Estimates only: a machine-learned model predicted what each named method would give, and no value below is a calculation or measurement. Some random noise has been added.

In the ML-HSE06 description of substitutional C on the O site and substitutional C on the Ti site side by side in rutile TiO2, the binding energy (drop in energy from two distant neutral defects to one neutral pair) is about 2.2 eV.
Estimated interstitial-to-cluster binding energy for a dopant-vacancy complex of composition GaV in silicon after capturing one B atom in an interstitial position (remark: all defects neutral) (ML-HSE06): 6.74 eV.
Method: ML-r2SCAN; property: solute segregation energy (energy with the dopant at its preferred interface site less that with it in the semiconductor); structure: a substitutional Sb atom at the interface that Si(110) forms with Ta (bcc) (remark: an idealized interface); value: -0.8 eV.
The work of separation (relaxed separated slabs minus the joined interface, per unit area, with the impurity on its preferred side) obtained with ML-r2SCAN+rVV10 for the Sb(0001)/fluorite-type CaF2(111) junction incorporating 1.4e15 Mg atoms per square centimetre (remark: this method failed a lab check: a work of adhesion's change between two substrates) is 0.53 J/m².
For a system consisting of a substitutional Ga atom at the boundary between Si(001) and a film of NbRh3 (remark: an idealized interface), the ML-r2SCAN interfacial segregation energy (energy at the preferred interface site, taking the semiconductor interior as zero) is about -0.8 eV.
System: the F interstitial at the junction of Hf5Ge3 and SiGe(110) (remark: an idealized interface); functional: ML-r2SCAN; segregation energy per dopant atom: -1.7 eV.
Density functional theory with ML-HSE06 puts the binding energy (drop in energy from two distant neutral defects to one neutral pair) for one W atom in an interstitial position immediately neighbouring Co at a site normally held by In in In2O3 at 3.1 eV.
Note on Pd substituting for Ge paired with an extra O atom between lattice sites at nearest-neighbour distance in SiGe, ordered as zinc blende (the real alloy is random): binding energy (drop in energy from two distant neutral defects to one neutral pair) with ML-HSE06 is about 0.31 eV.
